Estimates, from a fitted model

# ML-estimated band gap energy [electron volts]
Fe2Si0.2Ge0.8O4 = 2.63
Mg0.92Ag0.08F2 = 5.58
Cs1 Dy1 Hg1 Te3 = 1.70
Cu1 Ga4 Se7 = 1.78
Eu1 Fe4 Pb3 S12 = 0.77
Cs2SCl6 = 2.74
rhombohedral Sm$_{0.94}$Nd$_{0.06}$I$_3$ (R$\bar{3}$, rhombohedral) = 2.84
tetragonal Bi1 K1 O1 S1 (P4/nmm, tetragonal) = 1.64
BaSi$_{1.8}$Ge$_{0.2}$B$_2$O$_8$ = 6.77
Gd1 N2 Na1 S6 = 2.37
Cs0.8Rb0.2F = 9.56
Tl$_{1.65}$Sb$_{0.35}$Te$_3$ = 0.47
Ag$_{0.96}$Mg$_{0.04}$F = 2.96
Pr2 S4 Zn1 = 2.55
Al2 Ni1 O10 Ti3 = 2.81
NaBe$_{0.85}$Zn$_{0.15}$As = 1.57
KBa3Sn2O6 = 2.89
F2 Na2 O6 Se2 Zr1 = 4.73
Li$_2$Mn$_{0.8}$Cu$_{0.2}$GeO$_4$ = 3.28
Mo2 O12 Rb1 Ta3 = 1.92
La$_{0.83}$Y$_{0.17}$H$_3$ = 2.06
Mn0.26Co0.74O = 2.87
Ag1 Al1 Mn2 Te4 = 2.11
Ho2 Se5 Zr1 = 0.87
K$_{0.99}$Rb$_{0.01}$I = 6.05
Lu1 S6 Sb3 = 1.35
tetragonal B2 Ba1 H6 S1 (P4$_1$2$_1$2, tetragonal) = 4.57
Br3 I1 = 1.80
As5 Cs3 Ga1 Tb3 = 0.99
Er1 Li1 O8 S2 = 7.69
SbS0.98O0.02I = 1.90
cubic Al$_{0.3}$In$_{0.7}$Sb (F$\bar{4}$3m, cubic) = 0.71